Neural-network predictions (not calculations).

rhombohedral Mn6Cd3Bi2WO18 in #148 by ML-DFT-r2SCAN -> average linear thermal expansion coefficient at room temperature 8.8 ppm/°C
monoclinic EuCuScTe3 in #9 by ML-r²SCAN+rVV10 -> isotopically pure average lattice thermal conductivity at room temperature (r2SCAN, BTE) 1.42 W/m·K